# Learned estimates of DFT results for materials that may not exist (not simulated directly)

When SrSn2Ge5O14 [R3] is calculated with ML-r2SCAN meta-GGA, the predicted E_gap is 2.95 eV. When Cu1 Ir2 La2 [Immm] is calculated with ML-r2SCAN meta-GGA, the predicted E_gap is 0.00 eV. When Ac1 Cu1 O6 Te1 (11-22) [P312] is calculated with ML-RPBE, the DFT (RPBE) adsorption energy for H* is -2.11 eV. When Al1 Ba3 Cl9 [P-31m] is calculated with ML-r2SCAN+U, the enthalpy of formation is -2.60 eV atom⁻¹. We ran ML-r2SCAN meta-GGA on Cu1 Ni1 Pd1 Pt1 [P4mm] and found that its plasma frequency ωp is 6.14 eV. We ran ML-r2SCAN+rVV10 on Cu2 I16 Sc3 Zn1 (101) [I-42m] and found that its E_surf is 0.16 J/m². We ran an ML model of the study of a defect (r2SCAN, against HSE06's band edges) on the H interstitial (H_{i}) in Fe1 Ge1 Si30 [P1] (remark: further charges may be stable) and found that its defect formation energy E_f (EF at midgap, most favorable chemical potentials) is 1.11 eV. We ran ML-r2SCAN+rVV10 on PdC4N2H6Cl2 [P2_1/c] and found that its effective mass (holes) is 5.5 m_e. When ScAl3N4(010) [wurtzite (11-20)] on scandium tantalate (010) is calculated with ML-r2SCAN+rVV10 with HSE06 band edges, the valence band offset Ev(ScAl3N4) − Ev(ScTaO4) is 1.68 eV. We ran ML-r2SCAN meta-GGA on Cd4 K3 Pt4 [I-43m] and found that its G-modulus is 21.2 GPa. We ran ML-r2SCAN+rVV10 with HSE06 band edges on Bi2TeO6(110) contacted by Co2FeSi(111) (remark: this method failed a lab check) and found that its n-type barrier height is 0.12 eV. We ran ML-r2SCAN+rVV10 on As1 Be1 Sb1 (0001) [P3m1] and found that its E_surf is 0.58 J/m². We ran ML-r2SCAN+rVV10 on amorphous Si65Ca22Al13 oxynitride with 6% N (remark: a learned potential made the glass) and found that its formation energy E_f is -2.97 eV atom⁻¹. When a Te monovacancy (VTe) in Bi2 Ge1 Te4 [R-3m] (in the growth that favours it most) is calculated with ML-r2SCAN+rVV10 with HSE06 band edges (remark: further charges may be stable), the defect formation energy at mid-gap is 1.38 eV. We ran ML-r2SCAN, quasi-harmonic to first order on Mg1 Pd9 Zr2 [P4/mmm] and found that its mean linear thermal expansion coefficient at 300 K from r2SCAN is 11.4 ppm/K. When Hf2 In1 Mn1 [Immm] is calculated with ML-r2SCAN meta-GGA, the B0 is 106 GPa.